Estimated by a model fitted to DFT

Calculations on Cu (111) on a ZrSi₂ (001) substrate with ML-r2SCAN+rVV10 (remark: this method has passed no lab check, and failed one on pairs that react) yield an interfacial cleavage energy of 2.8 J/m^2.
Calculations on Cmcm YSi(001) on I4/mmm Ba3In2O6(001) with ML-r2SCAN+rVV10 (remark: this method failed a lab check: work of separation) yield a work of separation (WoS) of 1.4 J/m^2.